Approximate values from a learned model for real and hypothetical materials (not simulated directly).

With ML-r²SCAN, we obtain for K2TiAs2 (No. 72) an ion-clamped dielectric constant of 7.5.
Calculations on HoPO4 (No. 141) with ML-r²SCAN yield an optical dielectric constant calculated with r2SCAN of 3.1.
With ML-r²SCAN, we obtain for MgSe (No. 181) an ion-clamped dielectric constant of 5.0.
With ML-r²SCAN, we obtain for Mg2CdWO6 (R3) an ion-clamped dielectric constant of 4.3.
With ML-r2SCAN and r2SCAN+rVV10, we obtain for Sn3GeTe4As6 (No. 1) an ion-clamped dielectric constant of 20.
Calculations on Al2O2(SeO3) (No. 57) with ML-r²SCAN yield an ion-clamped dielectric constant of 3.3.
Calculations on Zn2CuSiGe2F18 (No. 2) with ML-PBEsol+U yield an ion-clamped dielectric constant of 2.3.
Calculations on MgCdS2 (No. 1) with ML-HSE06 yield an ion-clamped dielectric constant of 4.4.